Estimates, from a fitted model

# ML-estimated E_g [eV]; ML-estimated atomic volume [Å³ per atom]
Na0.9Li0.1MgSb | 1.0 27.3
NaMn(SeO3)2 | 3.7 14.02
Ba0.999Eu0.001ClBr (Pnma) | 6.9 31.3
Ge0.2Sn0.8S | 1.3 23.9
Ag2GeS3.67Se0.33Zn | 2.4 21.6
BiOBr0.9Cl0.1 | 2.7 20.6
Mn3BS0.02O4.98 (Pbam) | 1.5 10.06
ordered TlGaSe0.5Te1.5 | 1.0 29.3
In5.96Al0.04S7 (P21/m) | 0.9 23.0
RbCl0.9Br0.1 (Fm-3m) | 7.8 36.4
CaLa2S3.6I0.4 (I-42d) | 2.9 24.6
BaDy2S4 | 2.8 25.5
NaAlS0.62Se1.38 | 3.5 24.3
Sr2Zn0.76Ni0.24TeO6 | 4.0 12.57
K4NiW3O12 | 3.3 13.88
Rb2Cl6Au | 2.2 28.1
CsGd0.2Ho0.8S4Si | 3.6 26.9
BaKO3 | 3.9 17.84
ScTl4AgTe2Se2 | 0.58 28.5
Cs2TcI6 | 1.4 41.8
Na5ZnCdP3 | 1.5 23.1
Cs0.4Rb0.6H | 4.4 29.4
BaFeTiO3F2 | 2.0 13.36
KCd3.85Be0.15As3 | 0.54 25.8
Ba2Nd0.6MnB5.4O12 | 3.9 12.10
Tl2Cu2GeS4 | 1.8 21.8
Mn8RuS8 (Fm-3m) | 2.3 18.07
Tl4Sn4.94Ge0.06Sb8Se24 | 1.0 27.9
Pb0.92Sr0.08S | 0.77 26.4
Rb2FeO2 | 2.2 20.7
BiFe2O12P3 | 2.4 12.41
Gd1.2Y2.8Si2S3O7 | 3.7 14.94